Estimates from a network trained on simulations for known or invented materials:

ML-HSE06 predicts that triclinic HgC₃NH₄Cl₂ (No. 2) has an estimated band gap E_g of 4.02 eV. ML-r2SCAN and r2SCAN+rVV10 predicts that monoclinic BiAg₈Tl₂₁Te₁₄Se₂ (No. 11) has a static k value of 43.8. ML-r2SCAN with hybrid band edges gives amorphous Ti0.8Hf0.2O2 on monolayer MoS2 (remark: a learned potential made the glass; this method failed a lab check) an electron barrier height of 0.64 eV. ML-r2SCAN+rVV10 with HSE06 band edges gives Pt(001) on YOF(0001) (rhombohedral oxyfluoride structure) an electron injection barrier of 4.26 eV.